Surrogate-model predictions for materials that may not exist:

| Formula | Method | Remark | Young's modulus [GPa] |
|---|---|---|---|
| glassy silicon zirconium oxynitride (Si$_{0.78}$Zr$_{0.22}$O$_{0.918}$N$_{0.721}$) | ML-r2SCAN+rVV10 | a learned potential made the glass | 137 |
| glassy Si$_{0.55}$In$_{0.17}$S$_{0.17}$Te$_{0.11}$ | ML-r2SCAN+rVV10 | a learned potential made the glass | 57 |
| glassy Hf$_{0.46}$Mg$_{0.32}$Y$_{0.12}$Ti$_{0.1}$O$_{1.62}$ | ML-r2SCAN+rVV10 | a learned potential made the glass | 135 |
| amorphous Zr54Cu30Mo16 | ML-r²SCAN | a learned potential made the glass; the modulus is about 15% above a fully relaxed glass's | 78 |
| glassy Si$_{0.87}$Al$_{0.07}$Mg$_{0.06}$O$_{x}$ | ML-r2SCAN+rVV10 | a learned potential made the glass | 72 |
| glassy Ta$_{0.55}$La$_{0.45}$O$_{2.05}$ | ML-r2SCAN+rVV10 | a learned potential made the glass | 85 |
| a-Hf$_{0.72}$B$_{0.28}$ | ML-r²SCAN | a learned potential made the glass; the modulus is about 15% above a fully relaxed glass's | 130 |
| glassy silicon barium boron oxynitride (Si$_{0.72}$Ba$_{0.16}$B$_{0.12}$O$_{1.575}$N$_{0.137}$) | ML-r2SCAN+rVV10 | a learned potential made the glass | 58 |
| amorphous Si85Fe15 oxide | ML-r2SCAN+rVV10 | a learned potential made the glass | 66 |
| glassy Si$_{0.47}$Al$_{0.29}$Y$_{0.24}$O$_{1.73}$ | ML-r2SCAN+rVV10 | a learned potential made the glass | 93 |
| glassy S$_{0.86}$Ag$_{0.14}$ | ML-r2SCAN+rVV10 | a learned potential made the glass | 18 |
| glassy Si$_{0.71}$Ge$_{0.12}$Al$_{0.1}$Zn$_{0.07}$O$_{1.88}$ | ML-r2SCAN+rVV10 | a learned potential made the glass | 64 |
| a-Zr$_{0.78}$B$_{0.17}$Ni$_{0.05}$ | ML-r²SCAN | a learned potential made the glass; the modulus is about 15% above a fully relaxed glass's | 82 |
| amorphous In12La9Se65Te14 | ML-r2SCAN+rVV10 | a learned potential made the glass | 24 |
| glassy P$_{0.65}$Hf$_{0.29}$Zr$_{0.06}$O$_{2.33}$ | ML-r2SCAN+rVV10 | a learned potential made the glass | 67 |
| amorphous Ga30Hf64Si6 | ML-r2SCAN+rVV10 | a learned potential made the glass | 117 |
| amorphous Fe64Co22Y14 | ML-r²SCAN | a learned potential made the glass; the modulus is about 15% above a fully relaxed glass's | 108 |
| glassy C$_{0.57}$Ti$_{0.43}$ (density 2.554 g/cm³) | ML-r2SCAN+rVV10 | a learned potential made the glass | 267 |
| glassy Si$_{0.42}$Ge$_{0.38}$Ba$_{0.2}$O$_{1.8}$ | ML-r2SCAN+rVV10 | a learned potential made the glass | 54 |
| amorphous As47B35C18 at 2.551 g/cm³ | ML-r2SCAN+rVV10 | a learned potential made the glass | 158 |
| a-Fe$_{0.78}$B$_{0.17}$Zr$_{0.05}$ | ML-r²SCAN | a learned potential made the glass; the modulus is about 15% above a fully relaxed glass's | 159 |
| glassy Bi$_{0.62}$Ti$_{0.26}$La$_{0.12}$O$_{1.63}$ | ML-r2SCAN+rVV10 | a learned potential made the glass | 59 |
| glassy Hf$_{0.62}$In$_{0.38}$O$_{1.81}$ | ML-r2SCAN+rVV10 | a learned potential made the glass | 131 |
| amorphous Hf90Ca10 oxide | ML-r2SCAN+rVV10 | a learned potential made the glass | 141 |